Estimated by a model fitted to DFT

{"compound": "orthorhombic YF3", "system": "Pd interstitial carrying total charge +2", "method": "estimated r2SCAN", "kinetic barrier to long-range diffusion [eV]": 1.82}
{"compound": "Al2O3", "space_group": "R-3c", "system": "C substituting O and migrating via a O vacancy with charge +2, corundum", "method": "ML-estimated r2SCAN", "rate-limiting migration barrier [eV]": 2.74}
{"compound": "SiC", "system": "Au substituting Si and migrating via a Si vacancy carrying total charge -1, 4H", "method": "ML-estimated r2SCAN", "migration barrier [eV]": 4.54}
{"compound": "Si", "space_group": "Fd-3m", "system": "-1 state of interstitially diffusing Sb, diamond-cubic", "method": "ML-predicted r2SCAN", "long-range migration barrier [eV]": 0.83}
{"compound": "litharge-type SnO", "system": "+1 state of Pt in interstitial configuration", "method": "ML-estimated r2SCAN", "migration energy [eV]": 0.85}
{"compound": "ZrO2", "space_group": "P42/nmc", "system": "Co interstitial carrying total charge +2, tetragonal", "method": "ML-estimated HSE06", "energy barrier for diffusion (excluding formation) [eV]": 2.26}
{"compound": "bixbyite Sc2O3", "system": "W(i) in the +2 charge state", "method": "ML-r2SCAN", "migration barrier [eV]": 2.34}
{"compound": "CdTe", "space_group": "F-43m", "system": "Ta interstitial in charge state +2, zinc-blende", "method": "ML-predicted r2SCAN", "rate-limiting migration barrier [eV]": 1.29}
{"compound": "zinc-blende ZnSe", "system": "interstitial Pt atoms in the +2 charge state", "method": "surrogate r2SCAN", "migration barrier [eV]": 0.75}
{"compound": "C", "space_group": "Fd-3m", "system": "0 state of mobile interstitial As, diamond-cubic", "method": "ML-HSE06", "energy barrier for diffusion (excluding formation) [eV]": 4.22}
{"compound": "SiO2", "system": "Pt_i in charge state +1, α-quartz", "method": "estimated HSE06", "diffusion barrier [eV]": 0.53}
{"compound": "HfO2", "space_group": "Pca21", "system": "N migration by the interstitial mechanism, polar orthorhombic, charge +3", "method": "ML-r2SCAN", "long-range migration barrier [eV]": 0.93}